Estimates, from a fitted model

compound | ML-estimated band-gap energy [eV]
Sm3BTe0.1Se2.9O3 (P-1) | 1.97
K2SrGeS4 | 3.76
Zn0.88S0.85Ga0.15As0.12 | 2.58
Ba3Ta2S9 | 1.97
S0.96Se0.04 | 2.58
CsInSe3 | 2.04
In1.19Ga0.81CuS3.5 | 1.80
SnP2S5.76Se0.24 | 2.19
FeC2N2O2 | 3.38
Cs3Sm(AsS4)2 | 2.35
Cs2Sn0.97In0.02I5.98 | 1.27
Zn2Se0.04Mo2.96O8 | 1.73
Cs0.1Rb0.9Br | 6.87
KNdSTe | 2.67
KCdAs | 0.43
C0.92Co0.08 | 2.50